Recall that the ML-estimated band gap of CuFe0.25Cr0.75O3 (Pnma) is 0.92 eV.
Recall that the ML-estimated band gap of In4Cu2Se7 is 1.11 eV.
Recall that the ML-estimated band gap of FeGa2.28Al0.72 is 0.36 eV.
Recall that the ML-estimated band gap of Nd2PbS4 is 1.44 eV.
Recall that the ML-estimated band gap of Tc0.7Re0.3O2 is 0.28 eV.
Recall that the ML-estimated band gap of BaAg2P2S6 is 2.80 eV.
Recall that the ML-estimated band gap of Er0.3Ho1.7S3 (Pnma) is 2.24 eV.
Recall that the ML-estimated band gap of Ag2W3Se3O16 is 3.42 eV.
Recall that the ML-estimated band gap of EuCd2Sb1.99As0.01 is 0.53 eV.
Recall that the ML-estimated band gap of Mg2CO3 is 7.17 eV.
Recall that the ML-estimated band gap of Na2InGaS4 is 3.13 eV.
Recall that the ML-estimated band gap of Bi8I2O11 is 2.59 eV.